Estimated by a model fitted to DFT

## Pm-3m MgPd(100) on Fm-3m ZrN(100)
estimated r2SCAN+rVV10 results
work of separation: 3.1 J m-2

## Sn(110)/Ti3Al(0001)
estimated r2SCAN+rVV10 results
work of separation: 2.59 J m-2

## MoB(001)/Ca4Al6O13(100)
estimated r2SCAN+rVV10 results
remark: this method failed a lab check: work of separation
work of separation: 1.08 J m-2

## film of Rh(111) on spinel-structured ZnAl2O4(001)
estimated r2SCAN+rVV10 results
remark: this method failed a lab check: a work of adhesion's change between two substrates
work of separation: 1.32 J m-2

## WSi2(110)/PtSi(100)
estimated r2SCAN+rVV10 results
work of separation: 3.03 J m-2

## Pm-3m HoHg(100) on Pm-3m TmAu(100)
estimated r2SCAN+rVV10 results
work of separation: 3.26 J m-2

## P63/mmc Mo2GaC(0001) on I4/mmm TiAl3(112)
estimated r2SCAN+rVV10 results
work of separation: 4.48 J m-2

## Nb5N6(10-10)/MgSe(100)
estimated r2SCAN+rVV10 results
remark: this method failed a lab check: work of separation
work of separation: 1.47 J m-2

## V2C(110)/Ru(0001)
estimated r2SCAN+rVV10 results
work of separation: 5.4 J m-2

## TiC(100)/Fe3O4(100)
estimated r2SCAN+rVV10 results
work of separation: 3.61 J m-2

## HoMg(110)/CaGeN2(001)
estimated r2SCAN+rVV10 results
remark: this method failed a lab check: work of separation
work of separation: 2.6 J m-2

## Sr2Nb5O9(001)/ThTe(110)
estimated r2SCAN+rVV10 results
work of separation: 1.66 J m-2

## Pt(110)/SrF2(110)
estimated r2SCAN+rVV10 results
remark: this method failed a lab check: work of separation
work of separation: 1.19 J m-2

## Ag3Sn(021)/RuB2(100)
estimated r2SCAN+rVV10 results
work of separation: 2.48 J m-2

## film of Pt3Sn(111) on anti-CdI2-structured Ta2C(01−12)
estimated r2SCAN+rVV10 results
remark: this method has passed no lab check, and failed one on pairs that react
work of separation: 3.95 J m-2

## V5Si3(110)/Ru(0001)
estimated r2SCAN+rVV10 results
work of separation: 5.68 J m-2